formula; theory; remark; valence band lineup (first layer measured from the second layer) [eV]
β-Al1.25In0.25Ga0.5O3/β-Al1.25Ga0.75O3 on β-Al1.25Ga0.75O3(010); an ML model of a dielectric-dependent hybrid+SOC; this method failed a lab check; -0.05
Ba0.5Pb0.5TiO3/LaAl0.25Sc0.75O3 heterojunction, strained to SrTiO3 (001); an ML model of a dielectric-dependent hybrid+SOC; this method failed a lab check; 0.94
LaScO3/LaAl0.25Lu0.75O3 heterojunction, strained to KTaO3 (001); an ML model of a dielectric-dependent hybrid+SOC; this method failed a lab check; -0.49
PbZr0.75Sn0.25O3/La0.5Y0.5LuO3 on Ba0.5Sr0.5ZrO3(001); an ML model of a dielectric-dependent hybrid+SOC; this method failed a lab check; 0.18
KNbO3/SrZrO3 heterojunction, strained to NaTaO3 (001); an ML model of a dielectric-dependent hybrid+SOC; this method failed a lab check; 0.27
β-Al0.5In0.5GaO3/β-(Al0.375Ga0.625)2O3 heterojunction, strained to β-Al0.5Ga1.5O3 (010); an ML model of a dielectric-dependent hybrid+SOC; this method failed a lab check; 0.24
LaYO3/BiLuO3 heterojunction, strained to KNbO3 (001); an ML model of a dielectric-dependent hybrid+SOC; this method failed a lab check; -1.00
β-(Al0.125Ga0.875)2O3/β-(In0.375Sc0.625)2O3 heterojunction, strained to β-Ga2O3 (010); an ML model of a dielectric-dependent hybrid+SOC; this method failed a lab check; -0.07
NaSbO3/YScO3 on LaGaO3(001); an ML model of a dielectric-dependent hybrid+SOC; this method failed a lab check; -0.91
Sr0.5Ca0.5TiO3/KTa0.25Sb0.75O3 on LaScO3(001); an ML model of a dielectric-dependent hybrid+SOC; this method failed a lab check; 0.63
KTaO3/BiSc0.25In0.75O3 heterojunction, strained to SrTiO3 (001); an ML model of a dielectric-dependent hybrid+SOC; this method failed a lab check; -1.09
Sr0.5Pb0.5GeO3/AgNbO3 heterojunction, strained to LSAT (001); an ML model of a dielectric-dependent hybrid+SOC; this method failed a lab check; -0.11
β-AlIn0.5Ga0.5O3/β-AlGaO3 heterojunction, strained to β-Ga2O3 (010); an ML model of a dielectric-dependent hybrid+SOC; this method failed a lab check; -0.04
LaAl0.5Sc0.5O3/KNbO3 heterojunction, strained to K0.5Na0.5NbO3 (001); an ML model of a dielectric-dependent hybrid+SOC; this method failed a lab check; -0.10
SrHfO3/SrHf0.5Ti0.5O3 heterojunction, strained to KNb0.5Sb0.5O3 (001); an ML model of a dielectric-dependent hybrid+SOC; this method failed a lab check; -0.22
Ba0.5Pb0.5HfO3/SrZr0.75Hf0.25O3 heterojunction, strained to LaScO3 (001); an ML model of a dielectric-dependent hybrid+SOC; this method failed a lab check; 0.95
β-Al0.75Ga1.25O3/β-Al0.5In0.25Ga1.25O3 on β-Al0.75In0.25GaO3(010); an ML model of a dielectric-dependent hybrid+SOC; this method failed a lab check; -0.08
La0.5Bi0.5Al0.5Lu0.5O3/KTa0.75Nb0.25O3 heterojunction, strained to PrScO3 (001); an ML model of a dielectric-dependent hybrid+SOC; this method failed a lab check; 0.71
β-(Al0.125Ga0.875)2O3/β-Ga2O3 heterojunction, strained to β-Al1.25In0.5Ga0.25O3 (−201); an ML model of a dielectric-dependent hybrid+SOC; this method failed a lab check; -0.01
SrZrO3/LaAl0.5Y0.5O3 heterojunction, strained to BaSnO3 (001); an ML model of a dielectric-dependent hybrid+SOC; this method failed a lab check; -0.51
β-(Al0.25Ga0.75)2O3/β-Al0.75In0.25GaO3 heterojunction, strained to β-Al0.25Ga1.75O3 (010); an ML model of a dielectric-dependent hybrid+SOC; this method failed a lab check; 0.04
β-AlGaO3/β-Al1.5In0.25Ga0.25O3 heterojunction, strained to β-AlGaO3 (001); an ML model of a dielectric-dependent hybrid+SOC; this method failed a lab check; 0.11
SrZr0.25Ti0.75O3/LaScO3 on BaSnO3(001); an ML model of a dielectric-dependent hybrid+SOC; this method failed a lab check; 0.24
K0.5Ag0.5TaO3/BaTiO3 on SrZrO3(001); an ML model of a dielectric-dependent hybrid+SOC; this method failed a lab check; -0.10